Machine-learning estimates, not calculations

Formula; Case; Method; Binding energy of the complex for neutral pair from neutral constituents (positive if bound) [eV]
4H-silicon carbide; Cuᵢ-Sc_Si; ML-predicted hybrid DFT (HSE06); 3.3